Approximate values: calculated results with some random noise added.

For a system consisting of Cu solute in Rh at 400 K, the approximate DFT (r2SCAN) free energy of segregation to grain boundaries is 0.01 eV.
Note on niobium-vacancy-assisted migration of niobium-site vanadium in bcc Nb: migration barrier (in all three dimensions) with approximate DFT (r2SCAN) is 0.7 eV.
Turning to the carbon-carbon pair (C(Ge)–C(Ge)) in diamond-cubic Ge (#227), the approximate hybrid DFT (HSE06) binding energy (positive if they attract) (between neutral defects) amounts to -1.16 eV.
The approximate r2SCAN+rVV10 with HSE06 band edges value of the hole barrier from the lower sheet into the upper for a Mo0.5W0.5Se2/MoSSe van der Waals heterostructure (remark: this method failed a lab check: barrier for holes) is 0.3 eV.
